Surrogate-model predictions

compound, functional, remark, work of separation [J/m²]
I4/mmm In(001) on Fd-3m Ge(100), ML-predicted r2SCAN+rVV10, this method failed a lab check: work of separation, 1.36